Estimates for ideal, clean interfaces

When a Sc$_{3}$InN(110)/AgAlTe$_{2}$(110) stack is calculated with ML-predicted r2SCAN+rVV10 (remark: this method failed a lab check: work of separation), the work of separation per unit area is 2.1 J/m².

When an AlInAs$_{2}$(001) [zincblende (100)]/Rh$_{2}$S$_{3}$(100) stack is calculated with ML-predicted r2SCAN+rVV10, the work of separation per unit area is 1.3 J/m².

We ran ML-predicted r2SCAN+rVV10 on Im-3m W(100) on Pm-3m LaAlO3(110) (remark: this method failed a lab check: work of separation) and found that its work of separation per unit area is 2.4 J/m².

When P4mm PbTiO3(100) on R-3m KLuS2(10-14) is calculated with ML-predicted r2SCAN+rVV10, the work of separation per unit area is 1.6 J/m².

When a Pb(100)/CoGa(110) stack is calculated with ML-predicted r2SCAN+rVV10, the work of separation per unit area is 1.6 J/m².

We ran ML-predicted r2SCAN+rVV10 on a Ca(111)/Au(100) stack and found that its work of separation per unit area is 2.7 J/m².

We ran ML-predicted r2SCAN+rVV10 on a RuO$_{2}$(100)/CrB(021) stack and found that its work of separation per unit area is 4.9 J/m².

We ran ML-predicted r2SCAN+rVV10 on a HoTl(110)/RbSmO$_{2}$(10$\bar{1}$4) stack (remark: this method failed a lab check: work of separation) and found that its work of separation per unit area is 1.1 J/m².

When a LiGa(111)/Bi$_{2}$O$_{2}$Se(101) stack is calculated with ML-predicted r2SCAN+rVV10 (remark: this method failed a lab check: work of separation), the work of separation per unit area is 1.3 J/m².

When a δ-NbN(100)/AuZn(110) stack is calculated with ML-predicted r2SCAN+rVV10, the work of separation per unit area is 1.7 J/m².

When a cubic CdSe(110)/Cu$_{2}$ZnSiTe$_{4}$(103) stack is calculated with ML-predicted r2SCAN+rVV10, the work of separation per unit area is 0.5 J/m².

We ran ML-predicted r2SCAN+rVV10 on a TaC(100)/ZnSb$_{2}$O$_{6}$(100) stack (remark: this method failed a lab check: work of separation) and found that its work of separation per unit area is 2.4 J/m².

When a Zr$_{5}$Te$_{4}$(110)/HgCdO$_{2}$(11$\bar{1}$) stack is calculated with ML-predicted r2SCAN+rVV10 (remark: this method failed a lab check: work of separation), the work of separation per unit area is 1.8 J/m².

We ran ML-predicted r2SCAN+rVV10 on Fd-3m ScNi2(111) on P-3m1 MgI2(0001) (remark: this method failed a lab check: work of separation) and found that its work of separation per unit area is 0.5 J/m².

When I4/mmm TiAl3(101) on Cmmm BiTi8O7(010) is calculated with ML-predicted r2SCAN+rVV10, the work of separation per unit area is 2 J/m².

We ran ML-predicted r2SCAN+rVV10 on a TbHg(100)/Y$_{2}$C$_{3}$(100) stack and found that its work of separation per unit area is 2.8 J/m².